At the ML-r2SCAN level, Co41Fe33B26 glass (remark: a learned potential made the glass; the modulus is about 15% above a fully relaxed glass's) shows a Young's modulus E of 194 GPa.

According to ML-r2SCAN, the (10-10) surface plane of erbium oxyselenide (Er2O2Se) (P-3m1, #164) (from the bulk band edges) (remark: 4f levels left out) has an E_vac − E_VBM of 5.9 eV.